Approximate values from a learned model for known or invented materials.

Calculations on an isolated Ca impurity in cubic Re (rhenium) in Im$\bar{3}$m, cubic with ML-r²SCAN yield a heat of solution from its element of 3.17 eV. Calculations on triclinic ordered K$_{0.25}$Li$_{0.75}$LaS$_{2}$(010) surface in P$\bar{1}$, triclinic with ML-r²SCAN yield an ionization potential of 5.11 eV. Calculations on largely disordered Pb3Ti on amorphous ZrO2 with 4.5 O/nm² between them with ML-r²SCAN (remark: a learned potential made the glass) yield a unrelaxed work of separation of 2.96 J/m². With ML-r²SCAN+rVV10, we obtain for amorphous Bi$_{2}$O$_{3}$–P$_{2}$O$_{5}$–B$_{2}$O$_{3}$ (54 mol% Bi$_{2}$O$_{3}$, 35 mol% P$_{2}$O$_{5}$, 11 mol% B$_{2}$O$_{3}$) (remark: a learned potential made the glass) a Young's modulus of 48.4 GPa.